In place of calculations or measurements, all entries below give a machine-learned model's estimate of what the named method would yield. Some random noise has been added.

With the ML-predicted r2SCAN+rVV10 functional, the work of adhesion (energy per area to part the interface into relaxed surfaces, leaving the impurity where the energy is lower) for a layer of In(101) on a substrate of MoB2(10-14) (rhombohedral MoB2 structure) with Ti at 9.6 atoms per nm² sandwiched between them (remark: this method has passed no lab check, and failed one on pairs that react) works out to 3.10 J/m2.
Method: ML-predicted r2SCAN; property: relaxed work of separation; structure: the CuZn(110)/C40-type TaSi2(11-21) interface with 9.6 S atoms per square nanometre (remark: not checked against measurements); value: 0.67 J/m2.
ML-predicted r2SCAN predicts the film-substrate work of separation (including relaxation, with the impurity remaining on the surface where it is more stable) for the Au(111)/C49-type TiSi2(111) interface after the addition of 8.7 B atoms per square nanometre (remark: not checked against measurements) to be 1.1 J/m².
The ML-predicted r2SCAN+rVV10 value of the work of separation for the Al3Sc(111)/Ti-ended aluminium diboride-type TiB2(0001) stack with B at an areal density of 12.6 nm^-2 between the layers (remark: this method has passed no lab check, and failed one on pairs that react) is 3.7 J/m².
Evaluating the relaxed interfacial work of separation for the interface between W(110) and WO2(111) (tugarinovite structure) containing S at an areal density of 10.0 nm^-2 (remark: not checked against measurements) with ML-predicted r2SCAN gives 0.4 J/m2.
For RuAl(110) on NbB(111) (CrB structure) with a sheet density of 8.1e14 Cr atoms per cm² between them (remark: this method has passed no lab check, and failed one on pairs that react), the relaxed separation energy per unit area at the ML-predicted r2SCAN+rVV10 level of theory is 4.21 J/m².
Within ML-predicted r2SCAN+rVV10, the work of separation for the Cr(110)/rock salt-type MgO(110) boundary decorated with 12.1 Ti atoms per square nanometre (remark: this method failed a lab check: a work of adhesion's change between two substrates) comes to 2.5 J/m².
The predicted impurity-modified work of separation for an interface holding 1.2e15 S atoms per square centimetre between Pd(001) and PdCoO2(01-12) (delafossite structure) (remark: not checked against measurements), using ML-predicted r2SCAN, is about 0.7 J/m².
The ML-predicted r2SCAN+rVV10 value of the impurity-modified work of separation for VSi-ended A15-type V3Si(001) coated with In(101), with 9.2e14 N atoms per square centimetre at the boundary (remark: this method has passed no lab check, and failed one on pairs that react) is 1.3 J/m².
The work of separation after relaxation obtained with ML-predicted r2SCAN+rVV10 for the Bi(0001)/ζ-Fe2N-type Mo2C(111) junction incorporating N at an areal density of 5.4 nm^-2 (remark: this method has passed no lab check, and failed one on pairs that react) is about 0.5 J/m².
The ML-predicted r2SCAN+rVV10 prediction for the relaxed adhesion energy (work per area to split the interface, minimized over which surface keeps the impurity) of an overlayer of Bi(0001) on WO3(001) (monoclinic tungsten trioxide structure) with 12.0 atoms of S per square nanometre at the buried interface (remark: this method failed a lab check: a work of adhesion's change between two substrates) is 0.28 J/m2.
For reference, the ML-predicted r2SCAN work of adhesion (energy per area to part the interface into relaxed surfaces, leaving the impurity where the energy is lower) for Li(110) on Mo2C(111) (ζ-Fe2N structure) with 9.2 O atoms per square nanometre between them (remark: not checked against measurements) is about 0.7 J/m2.
Within ML-predicted r2SCAN+rVV10, the relaxed work of separation (cost per unit area of detaching the film, with the impurity on the more favourable face) for SrO-ended SrTiO3(001) (cubic perovskite structure) coated with NiAl(110), with 8.8 atoms of O per square nanometre at the boundary (remark: this method failed a lab check: a work of adhesion's change between two substrates) comes to 2.2 J/m2.
The interfacial work of separation (both surfaces relaxed, impurity retained by the one that binds it more strongly) for CuAl2-type W2B(101) covered first with an amount of S equivalent to 0.62 ML and then with AgMg(110) (remark: this method has passed no lab check, and failed one on pairs that react), according to ML-predicted r2SCAN+rVV10, is 1.3 J/m².
What does ML-predicted r2SCAN give for the relaxed film-substrate work of separation of V(110) in contact with V-ended V2AlC(0001) (211 MAX structure) across an interface containing Cl at 3/4 monolayer coverage (remark: not checked against measurements)? 1.0 J/m2.
If you need the work of adhesion (energy per area to part the interface into relaxed surfaces, leaving the impurity where the energy is lower) for Al(111) on N-ended Ti3AlN(001) (antiperovskite structure) with 12.5 atoms of F per square nanometre between them (remark: this method has passed no lab check, and failed one on pairs that react), ML-predicted r2SCAN+rVV10 gives 0.7 J/m2.
For an interface holding 5.7e14 O atoms per square centimetre between Nb(110) and NbB(111) (CrB structure) (remark: not checked against measurements), ML-predicted r2SCAN gives the relaxed adhesion energy (work per area to split the interface, minimized over which surface keeps the impurity) as 3.3 J/m².
The ML-predicted r2SCAN prediction for the impurity-modified work of separation of Cd(0001) bonded to β-gallia-type Al2O3(100) with B at a dose of 1.0e15 cm^-2 in between (remark: not checked against measurements) is about 0.04 J/m2.
